formula  functional  remark  work of separation [J/m²]
cubic LaCd(100)/cubic AgSbF₆(100) interface  ML-r2SCAN+rVV10  this method failed a lab check  5.1
P-3m1 Nd2O3(01-11) on C2/c Li3TaO4(001)  ML-r2SCAN+rVV10  this method failed a lab check  1.5
fcc Cu(100)/monoclinic In₂Ge₂O₇(110) interface  ML-r2SCAN+rVV10  this method failed a lab check  1.4
Fm-3m Cu(110) on P63/m LaBr3(10-10)  ML-r2SCAN+rVV10  this method failed a lab check  0.4
C2/m MnPS3(001) on P6/mmm AlB2(0001)  ML-r2SCAN+rVV10  this method failed a lab check  0.3
Fm-3m RbF(100) on R-3c Ni3C(01-12)  ML-r2SCAN+rVV10  this method failed a lab check  0.9
cubic AlAs(111)B/orthorhombic AlGaN₂(100) [wurtzite (11-20)] interface  ML-r2SCAN+rVV10  this method failed a lab check  2.0
C2/m Al2O3(100) on Fm-3m HoAs(100)  ML-r2SCAN+rVV10  this method failed a lab check  0.6
rhombohedral LiRhO₂(101̄4)/cubic C(110) interface  ML-r2SCAN+rVV10  this method failed a lab check  3.0
C15 ScNi₂(100)/ferroelectric orthorhombic HfO₂(100) interface  ML-r2SCAN+rVV10  this method failed a lab check  2.4
C15 YNi₂(111)/cubic CdTe(110) interface  ML-r2SCAN+rVV10  this method failed a lab check  1.9
Fm-3m Au(110) on I-42d AgAlTe2(103)  ML-r2SCAN+rVV10  this method failed a lab check  1.4
orthorhombic Gd₃NbO₇(100)/fcc Au(110) interface, fit 4  ML-r2SCAN+rVV10  this method failed a lab check  1.3
hexagonal NbB₂(112̄0)/tetragonal Nd₂O₂Te(102) interface  ML-r2SCAN+rVV10  this method failed a lab check  1.5
hexagonal SrAgP(101̄0)/spinel ZnAl₂S₄(110) interface  ML-r2SCAN+rVV10  this method failed a lab check  0.7
hexagonal PdTe(101̄0)/hexagonal AlN(101̄0) interface  ML-r2SCAN+rVV10  this method failed a lab check  1.1
F-43m ZnSe(110) on I41/amd HfSiO4(110)  ML-r2SCAN+rVV10  this method failed a lab check  0.5
trigonal Ge₂Sb₂Te₅(0001)/monoclinic MoO₂(101̄) interface  ML-r2SCAN+rVV10  this method failed a lab check  0.3
hexagonal LaCu₂(101̄1)/sillenite Bi₁₂GeO₂₀(110) interface  ML-r2SCAN+rVV10  this method failed a lab check  2.4
Fm-3m NiSi2(111) on Pm-3m Ti3AlC(100)  ML-r2SCAN+rVV10  this method failed a lab check  3.1
trigonal BaMg₂As₂(0001)/InSe(0001) (P6₃/mmc) interface  ML-r2SCAN+rVV10  this method failed a lab check  0.4
Pnma Mg2SiO4(100) on Fm-3m SrTe(100), fit 2  ML-r2SCAN+rVV10  this method failed a lab check  0.9
cubic NiAl(111)/hexagonal BN(0001) interface  ML-r2SCAN+rVV10  this method failed a lab check  0.5
P4/mmm NbRu(101) on Pnnm InS(010), fit 2  ML-r2SCAN+rVV10  this method failed a lab check  2.8
columbite MgNb₂O₆(100)/antifluorite Mg₂Si(111) interface  ML-r2SCAN+rVV10  this method failed a lab check  1.6
hexagonal TaSi₂(0001)/N(100) (Fd3̄m) interface  ML-r2SCAN+rVV10  this method failed a lab check  1.5
I4/mcm CuAl2(110) on Cmce BaSiN2(010)  ML-r2SCAN+rVV10  this method failed a lab check  0.7
cubic AlP(110)/rhombohedral GeTe(112̄0) interface, fit 2  ML-r2SCAN+rVV10  this method failed a lab check  0.7
tetragonal AgInSe₂(101)/trigonal Si₃N₄(101̄0) interface  ML-r2SCAN+rVV10  this method failed a lab check  1.4
cubic ScPt₃(111)/hexagonal CdSe(101̄0) interface  ML-r2SCAN+rVV10  this method failed a lab check  1.5
tetragonal CrO₂(110)/cubic Co₂MnSi(110) interface  ML-r2SCAN+rVV10  this method failed a lab check  2.8
Pbcn Mo2C(010) on Pm-3m ScF3(100)  ML-r2SCAN+rVV10  this method failed a lab check  1.2